Machine-learning estimates, not calculations

surrogate r2SCAN+rVV10 gives orthorhombic SrSnO3(001) on a cubic BAs(110) substrate an ideal work of separation (W_sep) of 2.1 J m-2.

surrogate r2SCAN+rVV10 predicts that cubic Au(110) on an orthorhombic YGe(111) substrate has an ideal work of separation (W_sep) of 2.4 J m-2.

surrogate r2SCAN+rVV10 predicts that orthorhombic OsP2(001) on a cubic BeS(110) substrate has an ideal work of separation (W_sep) of 1.2 J m-2.

surrogate r2SCAN+rVV10 gives tetragonal YSi2(001) on a tetragonal Rb2CaH4(001) substrate (remark: this method failed a lab check: work of separation) an ideal work of separation (W_sep) of 0.4 J m-2.

surrogate r2SCAN+rVV10 gives P-3m1 Co2AlSi2(01-11) on F-43m GaP(110) (remark: this method failed a lab check: work of separation) an ideal work of separation (W_sep) of 1.5 J m-2.

surrogate r2SCAN+rVV10 gives tetragonal Sn(110) on a cubic LiTl(100) substrate an ideal work of separation (W_sep) of 1.2 J m-2.

surrogate r2SCAN+rVV10 gives Pm-3m LaZn(100) on I4/mmm VNi3(112) an ideal work of separation (W_sep) of 3.4 J m-2.

surrogate r2SCAN+rVV10 gives Pm-3m ZrIr3(110) on Pm-3m NbRh3(110) an ideal work of separation (W_sep) of 7.3 J m-2.

surrogate r2SCAN+rVV10 predicts that orthorhombic Ba3GeO(010) on a tetragonal Ba4As2O(001) substrate has an ideal work of separation (W_sep) of 0.9 J m-2.

surrogate r2SCAN+rVV10 predicts that orthorhombic PdS2(001) on a tetragonal Cu2ZnSnS4(001) substrate has an ideal work of separation (W_sep) of 0.5 J m-2.

surrogate r2SCAN+rVV10 gives tetragonal Ba2Nb5O9(001) on a tetragonal TiAl3(001) substrate an ideal work of separation (W_sep) of 2.1 J m-2.

surrogate r2SCAN+rVV10 predicts that hexagonal Zr5Si3(0001) on an orthorhombic Cs2S3(110) substrate (remark: this method failed a lab check: work of separation) has an ideal work of separation (W_sep) of 1.5 J m-2.

surrogate r2SCAN+rVV10 predicts that orthorhombic TiB(001) on a rhombohedral CsICl2(11-20) substrate (remark: this method failed a lab check: work of separation) has an ideal work of separation (W_sep) of 2 J m-2.

surrogate r2SCAN+rVV10 predicts that tetragonal MnPd(001) on a cubic LaSn3(110) substrate has an ideal work of separation (W_sep) of 2.5 J m-2.

surrogate r2SCAN+rVV10 gives hexagonal Lu(0001) on an orthorhombic InS(010) substrate (remark: this method failed a lab check: work of separation) an ideal work of separation (W_sep) of 3.2 J m-2.

surrogate r2SCAN+rVV10 gives I41/amd HfSiO4(101) on R-3m CuRhO2(01-12) an ideal work of separation (W_sep) of 1.4 J m-2.